crystal, method, remark, material density [g/cc]
glassy Al0.44Te0.39Ti0.17O1.78, ML-r²SCAN+rVV10, a learned potential made the glass, 4.4
glassy La0.66Si0.34O1.67, ML-r²SCAN+rVV10, a learned potential made the glass, 5.3
glassy Ge0.55B0.29Si0.16O1.855, ML-r²SCAN+rVV10, a learned potential made the glass, 3.0
glassy Sn0.65Hf0.35O2, ML-r²SCAN+rVV10, a learned potential made the glass, 7.5
melt-quenched amorphous Cu58Mo3Ta39, ML-r2SCAN meta-GGA, a learned potential made the glass, 12.7
glassy Zr0.38Mg0.34Ga0.28O1.52, ML-r²SCAN+rVV10, a learned potential made the glass, 4.7
glassy Ga26La48P6Se20, ML-r²SCAN+rVV10, a learned potential made the glass, 6.0
amorphous Al55Hf25Zr17Ti3 oxide, ML-r²SCAN+rVV10, a learned potential made the glass, 5.5
amorphous B77Zr10P13, ML-r2SCAN meta-GGA, a learned potential made the glass, 4.8
glassy Si0.39B0.34Al0.27O1.695, ML-r²SCAN+rVV10, a learned potential made the glass, 2.2
glassy Si0.32B0.3Al0.28Ge0.1O1.71, ML-r²SCAN+rVV10, a learned potential made the glass, 2.5
glassy Si0.84Sr0.16OxNy (N/(N+O) = 0.26), ML-r²SCAN+rVV10, a learned potential made the glass, 2.9
glassy As19In6Se37Sn38, ML-r²SCAN+rVV10, a learned potential made the glass, 5.5
glassy Si0.43Na0.4Al0.14B0.03O1.315, ML-r²SCAN+rVV10, a learned potential made the glass, 2.4
amorphous Sb45Te28Se27, ML-r²SCAN+rVV10, a learned potential made the glass, 5.6
amorphous As27Si14Se59, ML-r²SCAN+rVV10, a learned potential made the glass, 3.9
glassy La0.6Zr0.29Al0.11O1.645, ML-r²SCAN+rVV10, a learned potential made the glass, 5.8
glassy Si0.76Y0.19Al0.05O1.88, ML-r²SCAN+rVV10, a learned potential made the glass, 2.9
glassy Si0.53Y0.47OxNy (N/(N+O) = 0.24), ML-r²SCAN+rVV10, a learned potential made the glass, 4.0
glassy N25Ni30Ti45, ML-r2SCAN meta-GGA, a learned potential made the glass, 6.0
amorphous Sr56Hf39Y5 oxide, ML-r²SCAN+rVV10, a learned potential made the glass, 6.2
amorphous Ga75Zn14Sn11 oxide, ML-r²SCAN+rVV10, a learned potential made the glass, 5.5
glassy Cu68N12Ta20, ML-r2SCAN meta-GGA, a learned potential made the glass, 10.7
glassy Se14Si17Te69, ML-r²SCAN+rVV10, a learned potential made the glass, 4.9